Output of a DFT surrogate for possibly hypothetical materials (not first-principles results)

Ni2Si(100)/AlN(11-20) | ML-r²SCAN+rVV10 with HSE06 band edges (remark: this method failed a lab check) | electron barrier 3.00 eV
Ti2AlC(0001)/Li3Sb(111) | ML-r²SCAN+rVV10 with HSE06 band edges (remark: this method failed a lab check) | electron barrier -0.04 eV
Pm-3m TbHg(110) on P-4m2 AlInAs2(001) [zincblende (100)] | ML-r²SCAN+rVV10 with HSE06 band edges (remark: this method failed a lab check; 4f levels left out) | electron barrier 0.50 eV
ThN(111)/Cu2CdSnTe4(101) | ML-r²SCAN+rVV10 with HSE06 band edges (remark: this method failed a lab check) | electron barrier 0.14 eV
Ir2P(110)/BeS(110) | ML-r²SCAN+rVV10 with HSE06 band edges (remark: this method failed a lab check) | electron barrier 1.77 eV
P63/mmc Ti(10-11) on I-42d CuBS2(110) | ML-r²SCAN+rVV10 with HSE06 band edges (remark: this method failed a lab check) | electron barrier 1.16 eV
Fm-3m HoTe(100) on R-3m KNdS2(0001) | ML-r²SCAN+rVV10 with HSE06 band edges (remark: this method failed a lab check; 4f levels left out) | electron barrier 2.62 eV
NiAl(110)/Si2N2O(100) | ML-r²SCAN+rVV10 with HSE06 band edges (remark: this method failed a lab check) | electron barrier 3.89 eV
P4/mmm Ba2Nb5O9(001) on F-43m ZnS(110) | ML-r²SCAN+rVV10 with HSE06 band edges (remark: this method failed a lab check) | electron barrier 0.48 eV
Rh2P(111)/c-BN(110) | ML-r²SCAN+rVV10 with HSE06 band edges (remark: this method failed a lab check) | electron barrier 2.81 eV
R-3m HgIn(11-20) on Fd-3m C(111) | ML-r²SCAN+rVV10 with HSE06 band edges (remark: this method failed a lab check) | electron barrier 4.15 eV
Co2Si(100)/SiGe(110) | ML-r²SCAN+rVV10 with HSE06 band edges (remark: this method failed a lab check) | electron barrier 0.81 eV
Pm-3m LiTl(100) on I-42m Cu2HgGeS4(001) | ML-r²SCAN+rVV10 with HSE06 band edges (remark: this method failed a lab check) | electron barrier 0.26 eV
P4/mbm Nb3Si2(111) on Fm-3m RbCl(100) | ML-r²SCAN+rVV10 with HSE06 band edges (remark: this method failed a lab check) | electron barrier 1.35 eV
Na(110)/Cu2CdSnS4(001) | ML-r²SCAN+rVV10 with HSE06 band edges (remark: this method failed a lab check) | electron barrier 0.11 eV
Co2MnSi(111)/PdS2(001) | ML-r²SCAN+rVV10 with HSE06 band edges (remark: this method failed a lab check) | electron barrier 0.38 eV
PtAl(100)/BaMg2P2(10-11) | ML-r²SCAN+rVV10 with HSE06 band edges (remark: this method failed a lab check) | electron barrier 0.58 eV
LaRh(010)/RbCl(100) | ML-r²SCAN+rVV10 with HSE06 band edges (remark: this method failed a lab check) | electron barrier 0.79 eV
Fm-3m ZrN(100) on R-3m B6As(10-11) | ML-r²SCAN+rVV10 with HSE06 band edges (remark: this method failed a lab check) | electron barrier 1.76 eV
SrHg(110)/SrTiO3(100) | ML-r²SCAN+rVV10 with HSE06 band edges (remark: this method failed a lab check) | electron barrier 0.10 eV
Ti3Al(0001)/ZnO(10-10), lattice match 2 | ML-r²SCAN+rVV10 with HSE06 band edges (remark: this method failed a lab check) | electron barrier -0.15 eV
Pm-3m PdCu3(100) on Pmn21 Cu2CdSiSe4(110) | ML-r²SCAN+rVV10 with HSE06 band edges (remark: this method failed a lab check) | electron barrier 0.56 eV
PtCoO2(0001)/monoclinic Al2O3(100) | ML-r²SCAN+rVV10 with HSE06 band edges (remark: this method failed a lab check) | electron barrier 2.44 eV
Zr3Si(100)/Ta3N5(110) | ML-r²SCAN+rVV10 with HSE06 band edges (remark: this method failed a lab check) | electron barrier 0.22 eV
Cmcm Fe3Al2Si4(001) on R-3m TlErS2(0001) | ML-r²SCAN+rVV10 with HSE06 band edges (remark: this method failed a lab check; 4f levels left out) | electron barrier 0.83 eV
CrB(010)/B4C(010) | ML-r²SCAN+rVV10 with HSE06 band edges (remark: this method failed a lab check) | electron barrier 2.40 eV
Sr3SnO(100)/BeS(110) | ML-r²SCAN+rVV10 with HSE06 band edges (remark: this method failed a lab check) | electron barrier 0.87 eV
ScGe(001)/BAs(110) | ML-r²SCAN+rVV10 with HSE06 band edges (remark: this method failed a lab check) | electron barrier 1.33 eV
Zr(0001)/Te(10-10) | ML-r²SCAN+rVV10 with HSE06 band edges (remark: this method failed a lab check) | electron barrier 0.35 eV
TiGe2(010)/Ge4As2Te7(0001) | ML-r²SCAN+rVV10 with HSE06 band edges (remark: this method failed a lab check) | electron barrier 0.09 eV
P63/mmc AlTi4N3(0001) on P63mc AlN(10-10) | ML-r²SCAN+rVV10 with HSE06 band edges (remark: this method failed a lab check) | electron barrier 2.44 eV
LaPb3(100)/MoSe2(0001) | ML-r²SCAN+rVV10 with HSE06 band edges (remark: this method failed a lab check) | electron barrier 0.33 eV